Estimates from a network trained on simulations for possibly hypothetical materials (not simulated directly):

GaNi₂Y₂ (space group Cmmm)
functional: ML-r2SCAN
plasma frequency along the direction where it is lowest: 2.98 eV